# Machine-learning estimates for possibly hypothetical materials (not simulated directly)

## calcium tin tantalum oxide CaSnTa₄O₁₂ in P-1, triclinic
ML-HSE06 hybrid DFT results
predicted VBM–CBM gap: 3.18 eV

## La3TiZnIn in C2/c
ML-r2SCAN meta-GGA results
E_f: -0.25 eV/atom

## ZnTe₀.₃₁₂₅S₀.₆₈₇₅/Al₀.₉₃₇₅In₀.₀₆₂₅As (substrate: GaAs(001))
ML-HSE06 + spin-orbit coupling results
remark: this method failed a lab check
VBO (ZnS₀.₆₈₇₅Te₀.₃₁₂₅ relative to In₀.₀₆₂₅Al₀.₉₃₇₅As): -0.14 eV

## diiron boride/gallium antimonide (001) metal-semiconductor junction
ML-r2SCAN meta-GGA results
interfacial energy: 2.42 J m⁻²

## LiNi4CrO6 in C2/m
ML-r2SCAN+U results
remark: without LO-TO splitting
ω_max(Γ): 586 cm^-1

## calcium(001)/Al-terminated γ-LiAlO2-type lithium aluminate (101)
ML-r2SCAN+rVV10 with HSE06 band edges results
n-type SBH: 1.79 eV

## barium strontium titanium oxide BaSr₃Ti₄O₁₂ in P4/mmm, tetragonal, interstitial H atom (Hᵢ)
an ML model of the study of a defect (r2SCAN, against HSE06's band edges) results
remark: further charges may be stable
defect formation energy at mid-gap under the most favorable growth conditions: 0.33 eV

## a-C₅₉H₂₃Nb₁₈ (density 2.089 g/cm³)
ML-r2SCAN+rVV10 results
remark: a learned potential made the glass
tensile modulus: 174 GPa